Machine-learning estimates, not calculations

The B_Zn substitutional defect directly beside B on the Zn sublattice in crystalline InGaZnO4, with Ga and Zn ordered in rows was studied in ML-estimated HSE06, where its binding energy (positive if they attract) (between neutral defects) equals 0.1 eV.
Within ML-HSE06, a nearest-neighbor pair of a H atom at an interstitial site and Se substituting for O in polar orthorhombic HfO2 in Pca21 is found to have a binding energy with pair and constituents neutral of 0.24 eV.
The W monovacancy and Se occupying one S site side by side in 2H-WS2 in P63/mmc was studied in surrogate HSE06, where its binding energy (attraction positive) for Se_S(0) + v_W(-1) → Se_S–v_W(-1) equals 0.19 eV.
Within ML-HSE06, an interstitial O atom with the Sr-on-Zr substitution as its nearest neighbour in m-ZrO2 is found to have a binding energy for Sr_Zr(0) + O_i(+1) → Sr_Zr–O_i(+1) of 1.37 eV.
Within estimated HSE06, a Cl_Ge substitution next to interstitial Li in germanium is found to have a fixed-charge binding energy (q = +1) of 0.65 eV.
Se on O's site next to Y on Ga's site in β-Ga2O3 was studied in ML-estimated HSE06, where its binding energy for Se_O(0) + Y_Ga(0) → Se_O–Y_Ga(0) equals -0.26 eV.
Within ML-HSE06, the Li-on-Sn substitution and one N atom in place of a host O atom side by side in rutile SnO2 is found to have a binding energy, neutral complex from neutral partners of 3.01 eV.
The first-neighbour pair formed by an interstitial Ni atom and interstitial Cr in hexagonal La2O3 was studied in estimated HSE06, where its binding energy of the complex formed via Cr_i(-1) + Ni_i(-2) → Cr_i–Ni_i(-3) equals 0.47 eV.